* La3Ca7 in Amm2: ML-r2SCAN meta-GGA highest plasma frequency ωp in any direction 1.29 eV
* TiAlSiRu4Pt in P4/mmm: ML-r2SCAN meta-GGA highest plasma frequency ωp in any direction 4.66 eV
* Sc3NiGa3Ge2 in P-62m: ML-r2SCAN meta-GGA highest plasma frequency ωp in any direction 3.54 eV
* Co3SiSeS3 in Cm: ML-r2SCAN meta-GGA highest plasma frequency ωp in any direction 0.84 eV
* Zr4ZnGeN2 in P-6m2: ML-r2SCAN meta-GGA highest plasma frequency ωp in any direction 3.99 eV
* V6MnSn2 in P-62m: ML-r2SCAN meta-GGA highest plasma frequency ωp in any direction 2.22 eV
* MnAu8Al2 in C2/m: ML-r2SCAN meta-GGA highest plasma frequency ωp in any direction 5.93 eV
* Sc3IrIn2 in P4/mmm: ML-r2SCAN meta-GGA highest plasma frequency ωp in any direction 3.92 eV
* Na5La2Cu8Au5 in R-3m: ML-r2SCAN meta-GGA highest plasma frequency ωp in any direction 4.08 eV
* Ca8Rh2Si in Cm: ML-r2SCAN meta-GGA highest plasma frequency ωp in any direction 2.30 eV
* Zr2Cu8Pt in C2/m: ML-r2SCAN meta-GGA highest plasma frequency ωp in any direction 3.98 eV
* PdAg5Au2 in Cm: ML-r2SCAN meta-GGA highest plasma frequency ωp in any direction 7.36 eV
* Sm5Ho15Ge12N4 in P63/mcm: ML-r2SCAN meta-GGA highest plasma frequency ωp in any direction 1.60 eV
* InTi2Ir2 in P4/mbm: ML-r2SCAN meta-GGA highest plasma frequency ωp in any direction 4.03 eV
* Mg24Al6Ga3Pd2Rh4 in Cmmm: ML-r2SCAN meta-GGA highest plasma frequency ωp in any direction 3.78 eV
* Ti2Ga4Cu3 in C2/m: ML-r2SCAN meta-GGA highest plasma frequency ωp in any direction 4.15 eV
* Ni7Nb3 in C2/m: ML-r2SCAN meta-GGA highest plasma frequency ωp in any direction 2.89 eV
* Sr2Mg3InSi2Au3 in P3m1: ML-r2SCAN meta-GGA highest plasma frequency ωp in any direction 4.36 eV
* HoTiGe in P4/nmm: ML-r2SCAN meta-GGA highest plasma frequency ωp in any direction 3.16 eV
* Ca6RhHf5 in Cmmm: ML-r²SCAN+rVV10 highest plasma frequency ωp in any direction 2.65 eV
* Ba2LaZrS5 in Cmc21: ML-r²SCAN+rVV10 highest plasma frequency ωp in any direction 2.49 eV
* AlMg5 in P4/mmm: ML-r2SCAN meta-GGA highest plasma frequency ωp in any direction 8.18 eV
* Sr2Ga3Mg4 in Cmce: ML-r2SCAN meta-GGA highest plasma frequency ωp in any direction 3.71 eV
* La2Sc2SbTe2P in R-3m: ML-r²SCAN+rVV10 highest plasma frequency ωp in any direction 3.07 eV
* Ca3TmRh8 in R3m: ML-r2SCAN meta-GGA highest plasma frequency ωp in any direction 4.66 eV
* Ba2BiZrO6 in C2/m: ML-r2SCAN meta-GGA highest plasma frequency ωp in any direction 2.53 eV
* Ag2CoIr in P4/mmm: ML-r2SCAN meta-GGA highest plasma frequency ωp in any direction 5.49 eV
* Zr2TaGeAs4 in P-4m2: ML-r2SCAN meta-GGA highest plasma frequency ωp in any direction 4.43 eV
* Sc3Pt4Ge6 in P21/m: ML-r2SCAN meta-GGA highest plasma frequency ωp in any direction 4.01 eV
* Nb4Co5Mg in P4/mmm: ML-r2SCAN meta-GGA highest plasma frequency ωp in any direction 3.78 eV
* SrLaNi2Bi2C6 in Cmmm: ML-r2SCAN meta-GGA highest plasma frequency ωp in any direction 3.71 eV
* Rh7Si3 in P63mc: ML-r2SCAN meta-GGA highest plasma frequency ωp in any direction 2.54 eV